Si₁₋ₓGeₓ (x = 0.90625)/Si₁₋ₓGeₓ (x = 0.59375) heterojunction grown on Ge₀.₉₀₆₂₅Sn₀.₀₉₃₇₅(001) | ML-HSE06+SOC | predicted band gap Eg of Si₀.₄₀₆₂₅Ge₀.₅₉₃₇₅: 0.476 eV
AlAs₁₋ₓPₓ (x = 0.125)/InₓGa₁₋ₓP (x = 0.9375) heterojunction grown on Ge(110) | ML-HSE06+SOC | predicted band gap Eg of In₀.₉₃₇₅Ga₀.₀₆₂₅P: 1.42 eV
InₓAl₁₋ₓAs (x = 0.1875)/InₓAl₁₋ₓAs (x = 0.375) heterojunction grown on GaAs(001) | ML-HSE06+SOC | predicted band gap Eg of In₀.₃₇₅Al₀.₆₂₅As: 1.71 eV
AlSb/In₀.₈₇₅Ga₀.₁₂₅As₀.₁₂₅P₀.₈₇₅ heterojunction grown on ZnTe(001) | ML-HSE06+SOC | predicted band gap Eg of In₀.₈₇₅Ga₀.₁₂₅As₀.₁₂₅P₀.₈₇₅: 0.83 eV
GaAs/CdₓMg₁₋ₓS (x = 0.0625) heterojunction grown on InP(001) | ML-HSE06+SOC | predicted band gap Eg of Cd₀.₀₆₂₅Mg₀.₉₃₇₅S: 3.82 eV
AlP₁₋ₓSbₓ (x = 0.1875)/InₓAl₁₋ₓP (x = 0.0625) heterojunction grown on Al₀.₁₈₇₅Ga₀.₈₁₂₅P(001) | ML-HSE06+SOC | predicted band gap Eg of In₀.₀₆₂₅Al₀.₉₃₇₅P: 2.17 eV
Ge₁₋ₓSnₓ (x = 0.0625)/Si₁₋ₓGeₓ (x = 0.65625) heterojunction grown on Ge(001) | ML-HSE06+SOC | predicted band gap Eg of Si₀.₃₄₃₇₅Ge₀.₆₅₆₂₅: 0.74 eV
In₀.₈₁₂₅Al₀.₁₂₅Ga₀.₀₆₂₅As/AlAs₁₋ₓSbₓ (x = 0.75) heterojunction grown on InP(001) | ML-HSE06+SOC | predicted band gap Eg of AlAs₀.₂₅Sb₀.₇₅: 1.27 eV